A fitted model's guesses for real and hypothetical materials (not simulated directly):

CrCoSi2 (P21) was studied in ML-DFT-r2SCAN, where its predicted energy band gap equals 0.00 eV.
Within ML-DFT-r2SCAN, orthorhombic Ag3Ca16Pt8Sn6 (Pmm2) is found to have a predicted energy band gap of 0.00 eV.